Properties predicted by machine learning for possibly hypothetical materials (not calculations)

Task: estimate the ML-r2SCAN with HSE06 band edges result for Br at the S position (Br_S) in tetragonal Cd₄BeS₅ [I4̄, #82] (remark: further charges may be stable).
Answer: transition level above valence band (+1/0) 2.59 eV

Q: What does ML-r2SCAN+rVV10 with HSE06 band edges give for the cubic RuSi(100)/trigonal CaMg₂Bi₂(101̄1) interface?
A: The valence offset (film less substrate) is -0.50 eV.

Q: What does ML-r2SCAN+rVV10 with HSE06 band edges give for rhombohedral Ga₂O₃(101̄1) covered by fcc Cu(111), lattice match 3 (remark: this method failed a lab check)?
A: The electron barrier is 1.06 eV.

Task: estimate the ML-r2SCAN+D3 result for Te₅₁S₃₂Si₉Ge₈ glass (remark: a learned potential made the glass).
Answer: formation energy -0.15 eV/atom

Task: estimate the ML-r2SCAN+rVV10 result for the Sn(100)–TiB(101) (FeB type) interface (remark: this method failed a lab check).
Answer: work of separation 2.28 J/m²

Task: estimate the ML-r2SCAN meta-GGA result for a (001)-oriented surface of orthorhombic YOsIr [Amm2, #38].
Answer: work function 3.43 eV

Q: What does ML-r2SCAN meta-GGA give for monoclinic BaZrSi₂O₇ [C2, #5]?
A: The static dielectric constant is 11.4.

Task: estimate the ML-r2SCAN+rVV10 result for the monoclinic HfSe₃(101̄)/perovskite CaSnO₃(001) interface (remark: this method failed a lab check).
Answer: work of separation 0.82 J/m²

Task: estimate the ML-r2SCAN+D3 result for amorphous Ge19Se53Te28 (remark: a learned potential made the glass).
Answer: formation energy -0.06 eV/atom

Task: estimate the ML-r2SCAN meta-GGA result for a (011̄3)-oriented surface of trigonal Y₂Sc₄Cd₃Ge₆ [P3m1, #156].
Answer: work function 4.06 eV

Q: What does ML-r2SCAN meta-GGA give for tetragonal Zn₁₀Ag₅Os₂Rh₃ [I4/mmm, #139]?
A: The shear modulus is 54 GPa.

Q: What does ML-HSE06 + SOC give for the CdMgS (25% Cd)/ZnSTe (37.5% Te) interface, pseudomorphic on GaAs(001) (remark: this method failed a lab check)?
A: The electron barrier from the first layer into the second is 0.07 eV.

Q: What does ML-r2SCAN meta-GGA give for orthorhombic Fe₇NiAuB₈ [Pmmn, #59]?
A: The formation energy is -0.19 eV per atom.

Task: estimate the ML-r2SCAN meta-GGA result for ZrGa on AlAs(001).
Answer: interface energy 0.18 J/m²

Q: What does ML-r2SCAN meta-GGA give for a (001)-oriented surface of orthorhombic Co₂ThAl [Pmmn, #59]?
A: The adsorption energy of H by r2SCAN is -0.68 eV.

Task: estimate the ML model of the study of a defect (r2SCAN, against HSE06's band edges, with one trapped carrier's self-interaction removed) result for an interstitial Al atom (Alᵢ) in triclinic La₂Mo₂O₉ [P1̄, #2] (remark: further charges may be stable).
Answer: defect's formation energy in mid-gap, under the growth that favours it -0.87 eV